Neural-network predictions for materials that may not exist (not first-principles results)

formula  method  remark  n-type SBH [eV]
Sn(110) [I4_1/amd]/GaSe(0001) [P6_3/mmc]  ML-r2SCAN+rVV10 with HSE06 band edges  this method failed a lab check  0.8
I4/mcm Hf2Si(211) on Pmc21 AlInN2(010) [wurtzite (10-10)]  ML-r2SCAN+rVV10 with HSE06 band edges  this method failed a lab check  0.4
Fe4N(110) [Pm-3m]/KBr(100) [Fm-3m]  ML-r2SCAN+rVV10 with HSE06 band edges  this method failed a lab check  1.4
Cu(111) [Fm-3m]/AlInN2(100) [Pmc2_1] [wurtzite (11-20)], lattice match 2  ML-r2SCAN+rVV10 with HSE06 band edges  this method failed a lab check  0.8